crystal & space group & case & functional & energy of formation [eV] \\
\hline
Sc5Cu3RuS11 & I-42m & neutral S vacancy, S-rich & ML-r2SCAN+rVV10 & 2.62 \\
Mg3CrWO6S3 & P6_3/m & neutral missing magnesium atom (V_Mg), Mg-rich limit & ML-r2SCAN meta-GGA & 6.90 \\